Output of a DFT surrogate for possibly hypothetical materials

With ML-r2SCAN, we obtain for AgPd3S6 (R-3, #148) a largest principal value of ωp of 2.41 eV.
With ML-r²SCAN+U shifted to the HSE06 gap, we obtain for Sr2CrSnO6 (P4/mmm, #123) a no(589 nm) of 2.23.
With ML-r2SCAN, we obtain for La2Al2In (C2/c, #15) a density of states at the Fermi energy of 0.632 per eV per atom.
With ML-r2SCAN, we obtain for Ca4MgBa3 (C2/m, #12) a (ρλ)_max (worst transport axis) of 54 ×10⁻¹⁶ Ω m².
Calculations on Ta2W3Ni (R-3m, #166) with ML-r2SCAN yield a transport spin polarization of -1 %.
With ML-r2SCAN, we obtain for CuRhVSe4 (Imma, #74) a largest principal value of ωp of 1.88 eV.
Calculations on RbSmGeSe4 (P21) with ML-r²SCAN+rVV10 yield an energy separation between the two highest valence bands of 0.100 eV.
With ML-r2SCAN, we obtain for HgAu2F8 (I422, #97) a max. longitudinal piezo voltage constant g of 10 mV m/N.